A fitted model's guesses for real and hypothetical materials.

Na2LaIn6Cu12 (P42/mnm)
functional: ML-r2SCAN
E_coh per atom: 3.33 eV per atom

RbIF₆ (No. 148)
functional: ML-r2SCAN
E_coh per atom: 2.94 eV per atom

ordered Sc₂Te₀.₅S₀.₅P (No. 143)
functional: ML-r2SCAN
E_coh per atom: 5.25 eV per atom

Tc₅Mo₂Rh (No. 55)
functional: ML-r2SCAN
E_coh per atom: 6.09 eV per atom

Zr₇H₇MgNO₆ (No. 15)
functional: ML-r2SCAN+rVV10
E_coh per atom: 5.73 eV per atom

BTi₅Sb₆ (No. 12)
functional: ML-r2SCAN
E_coh per atom: 4.23 eV per atom

SiSeF₈ (No. 2)
functional: ML-r2SCAN+rVV10
E_coh per atom: 4.08 eV per atom

BaPdBi (No. 187)
functional: ML-r2SCAN+rVV10
E_coh per atom: 3.94 eV per atom

Ce₄NpPaTl₆Te₁₂ (No. 12)
functional: ML-r2SCAN+rVV10
E_coh per atom: 4.14 eV per atom

Ca₃SmNbSi₃Ir₂ (No. 127)
functional: ML-r2SCAN
E_coh per atom: 5.26 eV per atom

Ag₁₆Ni₁₅GeF₄₈ (No. 139)
functional: ML-r2SCAN
E_coh per atom: 3.81 eV per atom

BeAl2NiPSe7 (C2)
functional: ML-r2SCAN+rVV10
E_coh per atom: 3.82 eV per atom

Y₈TiIn₄Ru₃ (No. 189)
functional: ML-r2SCAN
E_coh per atom: 4.63 eV per atom

Ge₂SiS₆ (No. 72)
functional: ML-r2SCAN+rVV10
E_coh per atom: 3.92 eV per atom

Ac₂Th₂O₇ (No. 227)
functional: ML-r2SCAN+rVV10
E_coh per atom: 7.59 eV per atom

ordered CsW₁.₅Mo₁.₅Te₃ (No. 174)
functional: ML-r2SCAN+rVV10
E_coh per atom: 4.70 eV per atom

Sr₃BeSb₄Pd₁₀ (No. 12)
functional: ML-r2SCAN
E_coh per atom: 4.05 eV per atom

C₈H₁₀N₈O₂ (No. 14)
functional: ML-r2SCAN+rVV10
E_coh per atom: 4.73 eV per atom

C₃₀H₂₂ (No. 2)
functional: ML-r2SCAN+rVV10
E_coh per atom: 5.35 eV per atom

Hf₄Mo₃ (No. 191)
functional: ML-r2SCAN
E_coh per atom: 6.08 eV per atom

Y₄CoRh₂Pd (No. 166)
functional: ML-r2SCAN
E_coh per atom: 5.23 eV per atom

FeSb₄Bi₂ (No. 139)
functional: ML-r2SCAN
E_coh per atom: 2.66 eV per atom

Ta10NiSb5 (I422)
functional: ML-r2SCAN
E_coh per atom: 6.19 eV per atom

Zr₆CuO (No. 2)
functional: ML-r2SCAN
E_coh per atom: 5.85 eV per atom

La₈Ir₃Te₄S (No. 166)
functional: ML-r2SCAN+rVV10
E_coh per atom: 5.88 eV per atom

K₄CuP₂S₈ (No. 2)
functional: ML-r2SCAN+rVV10
E_coh per atom: 3.57 eV per atom

Na2Ti4O9 (C2/m)
functional: ML-r2SCAN+rVV10
E_coh per atom: 6.29 eV per atom

BaSi₂Ga₆ (No. 71)
functional: ML-r2SCAN
E_coh per atom: 3.37 eV per atom

SrZnGe2 (P21/m)
functional: ML-r2SCAN
E_coh per atom: 3.18 eV per atom

CsBeAs (No. 129)
functional: ML-r2SCAN
E_coh per atom: 2.92 eV per atom

Ti5Sn5S8O12 (Pnma)
functional: ML-r2SCAN+rVV10
E_coh per atom: 5.37 eV per atom

Li₂InAl₂₀ (No. 139)
functional: ML-r2SCAN
E_coh per atom: 3.35 eV per atom